Surrogate-model predictions for possibly hypothetical materials (not first-principles results):

(210) HfSe surface [Fm-3m] / an ML model of the study of adsorption in HSE06 (starting from r²SCAN+rVV10's structures) / CO adsorption energy (HSE06): -1.47 eV